Rough figures, taken from calculations and perturbed at random

## HfO2 (Pca21), one Si atom in place of a host Hf atom with one Zr atom in place of a host Hf atom as its nearest neighbour
approximate HSE06 results
charge-neutral pair binding energy: -0.01 eV

## 4H-SiC, complex of the F_C substitutional defect and a vacant Si site at nearest-neighbour separation
approximate HSE06 results
remark: v_Si can rearrange into a lower defect
pair binding energy at total charge +2: 4.22 eV